Properties predicted by machine learning

With ML-r2SCAN+rVV10, we obtain for bilayer Hf5As2Te4 (remark: this method failed a lab check) an interlayer separation energy of 0.38 J/m².
With ML-r2SCAN+rVV10, we obtain for amorphous Fe75Ta25 oxide (remark: a learned potential made the glass) a mass density (ρ) of 6.2 g/cm3.
Calculations on MgZnS2 (R3m) with ML-HSE06 yield an ε_inf of 4.4.
Calculations on amorphous Si70Al17Y13 oxide with ML-r2SCAN+rVV10 (remark: a learned potential made the glass) yield an energy of formation from the elements of -3.1 eV atom⁻¹.
With ML-r2SCAN with HSE06 band edges, we obtain for the Al_Sn defect in LaSnAlO5 (P31) (remark: further charges may be stable) an ε(+1/0) − E_v of 0.9 eV.
Calculations on one hydrogen and one carbon atom with their lattice sites swapped in C13H12O2 (P-1) (charge: 0) with ML-r2SCAN yield an energy cost of swapping two nearby atoms of 0.8 eV.
Calculations on CaMnNi3P4 (P-4) with ML-r2SCAN yield a resistivity ρ at 300 K of 63 uOhm cm.
Calculations on the Li_Cd defect in CdZnTe2 (P-4m2) (defect formation energy minimized over growth conditions) with ML-r2SCAN+rVV10 with HSE06 band edges (remark: further charges may be stable) yield an energy of defect formation with the Fermi level at the gap centre of 0.0 eV.